Surrogate-model predictions

- I4/mmm Ba2ZrS4(001) on P42/mnm RuIn3(001): ML-estimated r2SCAN+rVV10 work of interfacial separation 0.8 J/m2
- SiC2N4(100) covered by Ni(100): ML-estimated r2SCAN+rVV10 (remark: this method failed a lab check: work of separation) work of interfacial separation 1.75 J/m2
- InPS4(100) covered by GeSe(100): ML-estimated r2SCAN+rVV10 work of interfacial separation 0.23 J/m2
- Ge(100) covered by NdTe(100): ML-estimated r2SCAN+rVV10 (remark: this method failed a lab check: work of separation) work of interfacial separation 1.15 J/m2